Estimates from a network trained on simulations (not first-principles results)

We ran ML-r2SCAN+rVV10 with HSE06 band edges on the cubic AlAs(110)/trigonal SrMg<sub>2</sub>Bi<sub>2</sub>(10-11) interface and found that its VBO (AlAs relative to SrMg<sub>2</sub>Bi<sub>2</sub>) is -1.4 eV. When the hexagonal GaS(0001)/hexagonal BeO(10-10) interface is calculated with ML-r2SCAN+rVV10 with HSE06 band edges, the VBO (GaS relative to BeO) is 2.3 eV. When the trigonal HfS<sub>2</sub>(0001)/Rb<sub>2</sub>CuBr<sub>4</sub>(100) (P4/mmm) interface is calculated with ML-r2SCAN+rVV10 with HSE06 band edges, the VBO (HfS<sub>2</sub> relative to Rb<sub>2</sub>CuBr<sub>4</sub>) is -0.7 eV. We ran ML-r2SCAN+rVV10 with HSE06 band edges on F-43m GaAs(110) on F-43m CuI(100) and found that its VBO (GaAs relative to CuI) is 0.1 eV. We ran ML-r2SCAN+rVV10 with HSE06 band edges on the cubic BaTe(100)/rock-salt LiI(100) interface and found that its VBO (BaTe relative to LiI) is 1.3 eV. When Pnma Sr2Ge(001) on F-43m GaAs(111)B, fit 2 is calculated with ML-r2SCAN+rVV10 with HSE06 band edges, the VBO (Sr<sub>2</sub>Ge relative to GaAs) is 0.2 eV. We ran ML-r2SCAN+rVV10 with HSE06 band edges on the rhombohedral MgAl<sub>2</sub>Se<sub>4</sub>(0001)/cubic InSb(100) interface and found that its VBO (MgAl<sub>2</sub>Se<sub>4</sub> relative to InSb) is -1.4 eV. We ran ML-r2SCAN+rVV10 with HSE06 band edges on the orthorhombic Sr<sub>3</sub>P<sub>4</sub>(100)/cubic BaTe(100) interface and found that its VBO (Sr<sub>3</sub>P<sub>4</sub> relative to BaTe) is 0.5 eV.